Surrogate-model predictions

estimated r²SCAN+rVV10 gives the monoclinic NbTe2 (20-1)/cubic ScPd3 (111) interface a work per unit area to separate the interface into two free surfaces of 1.62 J m⁻². estimated r²SCAN+rVV10 gives the hexagonal Co (0001)/monoclinic Zn2V2O7 (110) interface (remark: this method failed a lab check: work of separation) a work per unit area to separate the interface into two free surfaces of 1.54 J m⁻².